Compound, Symmetry, System, Theory, Remark, Result
RaZnCoSN2O7, No. 14, -, ML-r2SCAN+rVV10, -, formation energy -1.5 eV atom⁻¹
GaSb–InAsP (P fraction 0.6875) heterointerface (substrate: GaSb(001)), -, -, ML-HSE06 + spin-orbit coupling, this method failed a lab check, conduction band offset Ec(InAs0.3125P0.6875) − Ec(GaSb) -0.6 eV
In0.375Ga0.625As/Al0.375Ga0.625As0.6875P0.3125 on Al0.875Ga0.125As(001), -, -, ML-HSE06 + spin-orbit coupling, this method failed a lab check, valence band offset Ev(In0.375Ga0.625As) − Ev(Al0.375Ga0.625As0.6875P0.3125) 0.4 eV
Si3Sn5Rh4W6Au, P4/mmm, -, ML-r2SCAN, -, Drude plasma frequency 3.2 eV
NiGe/AlN(000-1) contact, -, -, ML-r2SCAN with HSE06 band edges, this method failed a lab check, Schottky barrier height for electrons 2.7 eV
Er15Sc3Zn13Ga4, Pmma, "neutral Zn vacancy, Zn-rich", ML-r2SCAN, -, E_form 1.2 eV
La3Sc4In2, No. 12, -, ML-r2SCAN, -, Drude plasma frequency 1.7 eV
MnPaCl6, No. 148, -, ML-r2SCAN+rVV10, -, average electron effective mass 7 m0
glassy Si0.83B0.17O1.393N0.348, -, -, ML-r2SCAN with HSE06's shift, a learned potential made the glass; this method failed a lab check, estimated Tauc gap energy ET 5.8 eV
In2TeS4, No. 4, nitrogen incorporated on the tellurium sublattice, ML-r2SCAN with HSE06 band edges, further charges may be stable, (0/−) defect level above the top of the valence band 0.8 eV
Rb6Te17As4Pb8, P-1, (101) surface, ML-r2SCAN+rVV10, -, surface energy σ 0.3 J m-2
Sr2Y2SiAg2Te6Se4, P-1, -, ML-r2SCAN+rVV10, -, hole effective mass 0.7 m0